Predictions of a model fitted to DFT for real and hypothetical materials

We ran ML-r²SCAN+rVV10 with HSE06 band edges on Cu3Au(111) deposited on HfO2(001) (baddeleyite type) and found that its barrier height ΦBn is 1.81 eV.

When Pm-3m Ca3SnO(100)/Pm-3m BaSnO3(100) is calculated with ML-r²SCAN+rVV10 with HSE06 band edges, the VBO (Ca3SnO relative to BaSnO3) is 3.99 eV.

When RbGaO2 [R-3m] is calculated with ML-r2SCAN, the isotopically pure average lattice thermal conductivity at 300 K (r2SCAN, BTE) is 6.6 W/(m K).

When a Sb-on-Ag antisite defect (Sb(Ag)) in silver antimony diselenide (AgSbSe2) [Pnma] is calculated with ML-HSE06 (remark: further charges may be stable), the ε(1+/0) − Ev is 1.11 eV.

When the (101) surface of LaCoAs2 [P4/nmm] is calculated with ML-r²SCAN+rVV10, the workfunction is 4.41 eV.

We ran ML-r²SCAN with HSE06 band edges on TaSi2 on top of diamond(110) (remark: this method failed a lab check) and found that its barrier height ΦBn is 4.32 eV.

When O migration by the interstitial mechanism in Ca6Sr2O [Fm-3m] (path: the easiest) is calculated with ML-r²SCAN on a learned potential's paths, the migration barrier is 1.15 eV.

We ran ML-r²SCAN+rVV10 on monolayer antimonene on Pb(110) and found that its Wad (unrelaxed) is 0.45 J/m^2.

We ran ML-r2SCAN on a neutral Mg-site vacancy (V(Mg)) in AlMg3N [Cmcm] (Mg-rich) and found that its ΔEf is 1.24 eV.

When a Pm-3m LaSn3(111)/P63/mmc V2GaC(10-10) junction, fit 3 is calculated with ML-r²SCAN+rVV10 (remark: this method failed a lab check), the work of interfacial separation is 1.45 J/m^2.

We ran ML-r2SCAN on an isolated Ag solute atom in β-calcium metal and found that its heat of solution with respect to the pure elemental solute is 0.12 eV.

We ran ML-r²SCAN+rVV10 with HSE06 band edges on La on Ba's site in BaYCuTe3 [Cmcm] (remark: further charges may be stable) and found that its ε(1+/0) − Ev is 1.11 eV.

We ran ML-r2SCAN on Pt2CoW [P4/mmm] and found that its K0 is 265 GPa.

We ran ML-r²SCAN+rVV10 on a-Ge0.59Se0.3S0.11 (remark: a learned potential made the glass) and found that its gravimetric density is 4.64 g/cc.

When C12H16BN6NaS3 [P-1] is calculated with ML-r²SCAN+rVV10, the K0 is 12.5 GPa.

When Na4HAuO6 [P1] is calculated with ML-PBEsol, the modulus of rigidity is 21.1 GPa.

When a S-site vacancy (V(S)) in ordered ZnSe0.5S0.5 [R3m] (at the chemical potential limit most favorable to the defect) is calculated with ML-r²SCAN with HSE06 band edges (remark: further charges may be stable), the ΔHf (EF = E_VBM + Eg/2) is 2.03 eV.

When a PdBi2 contact to 1L-BiOI is calculated with ML-r²SCAN+rVV10, the Wad (unrelaxed) is 0.29 J/m^2.

When InNiBi2O6 [Pc] is calculated with ML-r²SCAN+U, the modulus of rigidity is 57 GPa.

We ran ML-r2SCAN on Er6Sb4O12Se3 [Fd-3m] and found that its hole effective mass is 0.63 m₀.

When RbInPO5H [P43212] is calculated with ML-r2SCAN, the estimated electronic band gap is 4.28 eV.

We ran ML-r²SCAN, quasi-harmonic to first order on Ta3KO8 [P21/c] and found that its direction-averaged linear expansion coefficient αL(300 K) computed with the r2SCAN functional is 7.7 ppm/°C.

When amorphous Si60Sc23Ta17 oxynitride with 24% N is calculated with an ML model of a learned potential, the specific mass is 3.81 g/cc.

When Mo(110) deposited on bixbyite-type Sc2O3(110) is calculated with ML-r²SCAN+rVV10 (remark: this method failed a lab check), the work of separation (WoS) is 1.63 J/m^2.